Estimates, from a fitted model

For each compound: ML-estimated work function [eV]; ML-estimated Debye temperature θ_D [K]
PbO6 = 6.03 209
NbTi2 = 3.82 233
Cs1 Fe2 Pd3 (Cmcm) = 2.63 199
RuGe2 = 4.83 444
B2 Co1 = 5.13 801
As5 Zn2 = 4.84 280
Al0.77Ga0.23N = 5.03 838
Ir0.81Ge0.19C = 5.11 316